Q: What does ML-hybrid DFT (HSE06) give for the (100) surface of AgSrZr2F11 (C2/m) (from the bulk band edges)?
A: The valence band maximum below the vacuum level is 7.68 eV.

Q: What does ML-hybrid DFT (HSE06) give for the (101) surface of TlFeTe2 (I-42d) (from the bulk band edges)?
A: The valence band maximum below the vacuum level is 5.23 eV.

Q: What does ML-hybrid DFT (HSE06) give for the (01-11) surface of Ce2N2S (P-3m1) (from the bulk band edges)?
A: The valence band maximum below the vacuum level is 5.46 eV.

Q: What does ML-DFT (r2SCAN) give for the (20-1) surface of Tl2PaF7 (C2/c) (from the bulk band edges)?
A: The valence band maximum below the vacuum level is 7.60 eV.